Estimates, from a fitted model

Table. ML-estimated fundamental gap [electron volts].
SnSe0.89S0.11 = 0.9
H4Pb3F4Br4O4 = 3.3
AlGaTe4Tl2 (I4/mcm) = 1.1
InCl3 (indium chloride) = 5.1
GdIn2As3 (gadolinium indium arsenide) = 0.58
CsYCdS3 (cesium yttrium cadmium sulfide) = 3.2
Ge0.23Sb2Sn0.77Te4 = 0.36
Sr2LaNbO6 (strontium lanthanum niobium oxide) = 4.0